Approximate values from a learned model (not first-principles results)

When amorphous silicon lanthanum oxynitride (Si<sub>0.76</sub>La<sub>0.24</sub>O<sub>1.611</sub>N<sub>0.179</sub>) is calculated with ML-r²SCAN with HSE06's shift (remark: a learned potential made the glass; this method failed a lab check), the estimated E<sub>g</sub> (Tauc) is 5.80 eV.

When the Sb–Te antisite pair in K<sub>4</sub>GeSb<sub>2</sub>Te (space group #121) (charge: 0) is calculated with ML-r²SCAN+rVV10, the swap energy ΔE<sub>swap</sub> for two nearby atoms is 0.52 eV.

When Ca<sub>3</sub>W<sub>2</sub>O<sub>7</sub> (space group #9) is calculated with ML-r²SCAN+U and HSE06, the ε<sub>∞</sub> is 5.26.

We ran ML-r2SCAN meta-GGA on HfOs on silicon(111) and found that its specific interface energy γ<sub>i</sub> is 0.98 J/m².

When Sn2NbO4 (space group P42/m) is calculated with ML-r2SCAN meta-GGA, the estimated band-gap energy is 0.38 eV.

When SrCd4O5 (space group I4/m) is calculated with ML-HSE06 hybrid DFT, the ε<sub>∞</sub> is 4.67.

When the CuAu<sub>6</sub>Ga(001) surface (space group #139) is calculated with ML-r2SCAN meta-GGA, the work function φ is 4.86 eV.

When Sr<sub>3</sub>TaO<sub>6</sub> (space group #12) is calculated with ML-r2SCAN meta-GGA, the estimated band-gap energy is 0.00 eV.

We ran ML-r²SCAN+rVV10 with HSE06 band edges on a Ta dopant on a Na site in sodium selenide (space group #225) (remark: further charges may be stable) and found that its trap level E<sub>t</sub> − E<sub>v</sub> (+/0) is 2.79 eV.

When the junction between β-(Al<sub>0.625</sub>Ga<sub>0.375</sub>)<sub>2</sub>O<sub>3</sub> and β-Al<sub>1.25</sub>In<sub>0.5</sub>Ga<sub>0.25</sub>O<sub>3</sub> on β-Al<sub>0.5</sub>Ga<sub>1.5</sub>O<sub>3</sub>(−201) is calculated with an ML model of a dielectric-dependent hybrid + SOC (remark: this method failed a lab check), the VBM of β-Al<sub>1.25</sub>Ga<sub>0.75</sub>O<sub>3</sub> relative to β-Al<sub>1.25</sub>In<sub>0.5</sub>Ga<sub>0.25</sub>O<sub>3</sub> is -0.45 eV.

When a neutral Se vacancy in RbB2Al2Sb3Se2 (space group P-4m2) (Se-rich) is calculated with ML-r²SCAN+rVV10, the E<sub>f</sub> is 4.18 eV.

We ran ML-r²SCAN+rVV10 on a-S<sub>0.61</sub>Ge<sub>0.16</sub>Ga<sub>0.15</sub>Se<sub>0.08</sub> (remark: a learned potential made the glass) and found that its elastic modulus is 20.3 GPa.

We ran ML-r²SCAN+rVV10 with HSE06 band edges on copper(111) on CaPtO<sub>3</sub>(010) (remark: this method failed a lab check) and found that its Schottky barrier height for electrons is 1.44 eV.

When the junction between barium titanate and Ba<sub>0.5</sub>Ca<sub>0.5</sub>HfO<sub>3</sub> on KTaO<sub>3</sub>(001) is calculated with an ML model of a dielectric-dependent hybrid + SOC (remark: this method failed a lab check), the VBM of BaTiO<sub>3</sub> relative to Ba<sub>0.5</sub>Ca<sub>0.5</sub>HfO<sub>3</sub> is 0.74 eV.

We ran ML-r²SCAN+rVV10 on Sr5S2 (space group P21) and found that its formation energy from the elements is -1.31 eV/atom.

We ran ML-r²SCAN+rVV10 on a bilayer of WOsSe<sub>4</sub> (remark: this method failed a lab check) and found that its work of adhesion is 0.352 J/m².